Predictions of a model fitted to DFT (not simulated directly):

hexagonal thulium telluride (Tm5Te3) in P6_3/mcm, no. 193 by ML-r²SCAN+rVV10 -> bulk modulus 74 GPa
Cd3Cu5P2RhO18 in P21/c by ML-r²SCAN -> bulk modulus 127 GPa
cubic PtSiS in P2_13, no. 198 by ML-PBEsol -> bulk modulus 165 GPa
orthorhombic barium lutetium selenide (BaLu2Se4) in Pnma, no. 62 by ML-r²SCAN+rVV10 -> bulk modulus 60 GPa
monoclinic niobium molybdenum oxide (Nb15MoO41) in C2, no. 5 by ML-r²SCAN -> bulk modulus 160 GPa
monoclinic calcium diphosphate (Ca2P2O7) in C2/c, no. 15 by ML-r²SCAN+rVV10 -> bulk modulus 85 GPa
InAgSbAsO7 in Pmn21 by ML-r²SCAN -> bulk modulus 142 GPa
monoclinic silver aluminum fluoride (AgAlF6) in C2/m, no. 12 by ML-r²SCAN+rVV10 -> bulk modulus 54 GPa
hexagonal RbNaHg4 intermetallic in P6/mmm, no. 191 by ML-r²SCAN+rVV10 -> bulk modulus 20.9 GPa
SnScCrNbO6 in Pc by ML-r²SCAN -> bulk modulus 129 GPa
tetragonal Zr2Nb4InNi4Pd in P4/nmm, no. 129 by ML-r²SCAN+rVV10 -> bulk modulus 171 GPa
ZnScNOF6 in Pnma by ML-r²SCAN+rVV10 -> bulk modulus 47.1 GPa
monoclinic yttrium hafnium phosphide (Y5HfP6) in C2/m, no. 12 by ML-r²SCAN -> bulk modulus 100 GPa
monoclinic Mo3OS5 in Pc, no. 7 by ML-r²SCAN+U -> bulk modulus 45.9 GPa
CaYLuZr4O12 in P1 by ML-r²SCAN -> bulk modulus 177 GPa
monoclinic rubidium lithium iodide (Rb2Li3I5) in C2/m, no. 12 by ML-r²SCAN+rVV10 -> bulk modulus 15.2 GPa